Surrogate-model predictions for known or invented materials:

Crystal & Method & Remark & Work of separation W$_{sep}$ [J m⁻²] \\
\hline
Pnma platinum silicide (101) deposited on F-43m boron nitride (110) & ML-r²SCAN+rVV10 & this method failed a lab check & 1.03 \\
P-6m2 tungsten carbide (10-10) deposited on Pbam calcium orthostannate (010) & ML-r²SCAN+rVV10 & this method failed a lab check & 1.82 \\
R-3m PdCoO$_{2}$(01-12) deposited on R-3m AgScO$_{2}$(0001) & ML-r²SCAN+rVV10 & this method failed a lab check & 1.26 \\
P213 CoSi(100) on I4/mmm Ba4As2O(001) & ML-r²SCAN+rVV10 & this method failed a lab check & 1.28 \\
R-3c Zr$_{3}$O(10-11) deposited on P-43m copper tantalum sulfide (100) & ML-r²SCAN+rVV10 & this method failed a lab check & 2.20 \\
I4/mmm Rb$_{2}$CaH$_{4}$(001) deposited on Fm-3m scandium monoselenide (100) & ML-r²SCAN+rVV10 & this method failed a lab check & 0.49 \\
P4$_{2}$/m La$_{2}$Pd$_{2}$O$_{5}$(110) deposited on Fd-3m HfW$_{2}$(111) & ML-r²SCAN+rVV10 & this method failed a lab check & 4.52 \\
P6$_{3}$/mmc thulium(0001) deposited on Fd-3m iron(II,III) oxide (100) & ML-r²SCAN+rVV10 & this method failed a lab check & 4.57 \\